Surrogate-model predictions

ML-estimated r2SCAN+rVV10 run on Fd-3m PrPt2(110) on P6/mmm ZrB2(10-11) finished: work per unit area to separate the interface into two free surfaces = 3.4 J m-2
ML-estimated r2SCAN+rVV10 run on monoclinic TaSb2 (001) on a hexagonal Cd (0001) substrate finished: work per unit area to separate the interface into two free surfaces = 1.7 J m-2
ML-estimated r2SCAN+rVV10 run on I4/mmm WSi2(101) on Cc Cu2SnS3(010) (remark: this method failed a lab check: work of separation) finished: work per unit area to separate the interface into two free surfaces = 1.8 J m-2
ML-estimated r2SCAN+rVV10 run on cubic ZrN (100) on a tetragonal Zr2Si (001) substrate finished: work per unit area to separate the interface into two free surfaces = 3.3 J m-2
ML-estimated r2SCAN+rVV10 run on orthorhombic CoB (210) on a rhombohedral LiPb (10-11) substrate finished: work per unit area to separate the interface into two free surfaces = 2 J m-2
ML-estimated r2SCAN+rVV10 run on cubic ThRh3 (111) on an orthorhombic SrCaSi (100) substrate (remark: this method failed a lab check: work of separation) finished: work per unit area to separate the interface into two free surfaces = 2.3 J m-2
ML-estimated r2SCAN+rVV10 run on hexagonal YCu5 (10-10) on a tetragonal TiAl3 (112) substrate finished: work per unit area to separate the interface into two free surfaces = 2.7 J m-2
ML-estimated r2SCAN+rVV10 run on P-62m TaN(10-11) on Im-3m K(100) finished: work per unit area to separate the interface into two free surfaces = 0.9 J m-2
ML-estimated r2SCAN+rVV10 run on Os (0001) coating on PtSi (210) (MnP structure) (remark: this method has passed no lab check, and failed one on pairs that react) finished: reversible work per unit area to separate the interface into two free surfaces = 3.7 J m-2
ML-estimated r2SCAN+rVV10 run on cubic Ni (111) on a cubic YPd3 (111) substrate finished: work per unit area to separate the interface into two free surfaces = 3.4 J m-2
ML-estimated r2SCAN+rVV10 run on cubic LaRu2 (110) on a cubic GaSb (110) substrate (remark: this method failed a lab check: work of separation) finished: work per unit area to separate the interface into two free surfaces = 2.3 J m-2
ML-estimated r2SCAN+rVV10 run on tetragonal Pt2Si (100) on a hexagonal NbN (10-10) substrate finished: work per unit area to separate the interface into two free surfaces = 1.6 J m-2
ML-estimated r2SCAN+rVV10 run on P63/mmc Ti2AlC(0001) on Pm-3m HfRu(100) finished: work per unit area to separate the interface into two free surfaces = 5.1 J m-2
ML-estimated r2SCAN+rVV10 run on monoclinic Ta2O5 (100) on a rhombohedral IrF3 (01-12) substrate finished: work per unit area to separate the interface into two free surfaces = 1.4 J m-2
ML-estimated r2SCAN+rVV10 run on P-4m2 InGaAs2(001) [zincblende (100)] on Pa-3 PtP2(100) finished: work per unit area to separate the interface into two free surfaces = 1.4 J m-2
ML-estimated r2SCAN+rVV10 run on Fe (110) coating on RuO2 (101) (rutile structure) (remark: this method has passed no lab check, and failed one on pairs that react) finished: reversible work per unit area to separate the interface into two free surfaces = 3.8 J m-2